Estimated by a model fitted to DFT

crystal	functional	remark	ideal work of separation [J m⁻²]
Cmc21 Rb2Se3(110) on P-3m1 Mg3Sb2(0001)	ML-r2SCAN+rVV10	-	0.58
hexagonal MnSb(10-11)/hexagonal Ti2AlC(0001) junction	ML-r2SCAN+rVV10	-	3.45
tetragonal NbAs(001)/cubic BaTe(100) junction	ML-r2SCAN+rVV10	this method failed a lab check: work of separation	1.35
Pm-3m Ca3SnO(100) on I4/mmm Ca4Bi2O(001)	ML-r2SCAN+rVV10	-	0.85
R32 Ni3Se2(10-11) on Fm-3m Ag(100)	ML-r2SCAN+rVV10	-	1.34
Fd-3m ZnGa2O4(110) on F-43m TiCoSb(110)	ML-r2SCAN+rVV10	-	2.26
rhombohedral Ni3S2(10-11)/tetragonal LaOBr(001) junction	ML-r2SCAN+rVV10	this method failed a lab check: work of separation	0.67
cubic HfRu(110)/cubic SrMg(100) junction	ML-r2SCAN+rVV10	-	2.38